Neither calculated nor measured, every value below is a machine-learned model's estimate of what the named method would find. Some random noise has been added.

Evaluating the relaxed work of separation for the Pt(001)/ZrSiO₄(100) junction incorporating 12.0 Al atoms per square nanometre (remark: not checked against measurements) with ML-predicted r2SCAN gives 1.13 J m-2.
ML-predicted HSE06 pairing energy for neutral defects (energy cost of separating the pair) for the S_{Ge}–S_{Si} pair in zinc-blende SiGe (alloy with ordered site occupancy): about 2.15 eV.
The ML-predicted r2SCAN prediction for the segregation energy per dopant atom of interstitial Cr in the interfacial region of LaGe/SiGe(100) (remark: an idealized interface) is -2.0 eV.
Applied to Bi on O's site next to In on Ti's site in rutile TiO2 (P42/mnm), ML-predicted HSE06 gives the E_bind (neutral pair from neutral constituents, positive means attraction) as 2.24 eV.
Within ML-predicted r2SCAN, the segregation energy (negative when the best interface site is more stable than a site inside the semiconductor) for one Sc atom in an interstitial position where VIr₃ meets Si(111) (remark: an idealized interface) comes to -3.2 eV.
Using ML-predicted HSE06, we find that the pairing energy (> 0 is attractive) for neutral pair from neutral constituents for As on C's site next to interstitial F in 3C-SiC (F-43m) is about 2.26 eV.
The relaxed separation work that ML-predicted r2SCAN assigns to Ir(001)/LiTaO₃(101̄0) with O at a dose of 1.2e15 cm^-2 between film and substrate (remark: not checked against measurements) is 0.25 J m-2.
If ML-predicted HSE06 is used for Re_{Ga}-Au_{In} in CuAu-I ordered InGaAs2 (P-4m2, No. 115, atomically ordered alloy), the resulting binding energy Eb (isolated defects minus complex) for neutral defects is 0.26 eV.
In ML-predicted HSE06, the complex binding energy (positive = bound) for neutral pair from neutral constituents associated with a pair made of a substitutional Co atom and a substitutional P atom (Co_Si–P_Si) in diamond cubic Si (Fd-3m) is 1.6 eV.
Checked the ML-predicted r2SCAN interface segregation energy (referenced to the dopant inside the semiconductor, negative if the best interface site attracts it) for the Sb-on-Si substitution sitting between the Rh₂Sb (relaxed from COD 7222905) film and the Si(100) surface (remark: an idealized interface) and got -0.77 eV.
For a system consisting of an interstitial H atom at the interface that Si(111) forms with VIr (remark: an idealized interface), the ML-predicted r2SCAN energy of segregation (dopant at the optimal interface site minus dopant in the semiconductor) is -1.1 eV.
As for the Ni(111)/Bi₂O₃(1̄01) boundary decorated with Cr impurities at 8.3e14 cm⁻² (remark: this method failed a lab check: a work of adhesion's change between two substrates), the impurity-modified work of separation with ML-predicted r2SCAN+rVV10 comes out at 2.4 J m-2.
For the binding energy (positive if they attract) (between neutral defects) for Pt on Si's site next to interstitial Al in Si2N2O (Cmc21), the ML-predicted HSE06 value is 9.5 eV.
For the Eb (neutral defects, energy cost of separating the pair) for In on Si's site next to interstitial Li in diamond cubic Si (Fd-3m), the ML-predicted HSE06 value is 1.2 eV.
For the trapping energy (energy released when the neutral cluster binds one more neutral interstitial) of the defect in diamond cubic silicon (Fd-3m) made by adding an interstitial Fe atom to a vacancy decorated with two C on adjacent substitutional sites, ML-predicted HSE06 yields 3.3 eV.
The solute segregation energy (energy with the dopant at its preferred interface site less that with it in the semiconductor) for the a-TiO₂/Si(100) interface with Sn on a host lattice site (remark: an idealized interface; a learned potential made the glass), according to ML-predicted r2SCAN, is -0.1 eV.
Here the interface segregation energy (referenced to the dopant inside the semiconductor, negative if the best interface site attracts it) for Se on the Ge sublattice at an interface site in the TiSi/Ge(110) stack (remark: an idealized interface) is given by ML-predicted r2SCAN as -2.8 eV.
